## Cmcm LaRh(010)/Fm-3m MgO(100) interface, coincidence cell 2
ML-r2SCAN+rVV10 results
remark: this method failed a lab check
work of separation: 0.56 J/m²

## Fm-3m MgO(100) on C2/c LaNbO4(010)
ML-r2SCAN+rVV10 results
remark: this method failed a lab check
work of separation: 0.86 J/m²

## Fm-3m HoTe(100) on P63/mmc NiAs(10-10)
ML-r2SCAN+rVV10 results
remark: this method failed a lab check
work of separation: 1.45 J/m²

## F-43m CuBr(110)/R-3m KLaO2(0001) interface
ML-r2SCAN+rVV10 results
remark: this method failed a lab check
work of separation: 0.23 J/m²

## Fd-3m LaNi2(111)/Fm-3m Cu(110) interface, coincidence cell 3
ML-r2SCAN+rVV10 results
remark: this method failed a lab check
work of separation: 2.87 J/m²

## F-43m AlP(111)B/P4/nmm LaSF(001) interface
ML-r2SCAN+rVV10 results
remark: this method failed a lab check
work of separation: 1.03 J/m²

## Fm-3m LiF(100) on R-3c Al2O3(01-12), fit 3
ML-r2SCAN+rVV10 results
remark: this method failed a lab check
work of separation: 1.10 J/m²

## R-3c Ga2O3(0001)/Fm-3m PbS(100) interface
ML-r2SCAN+rVV10 results
remark: this method failed a lab check
work of separation: 1.01 J/m²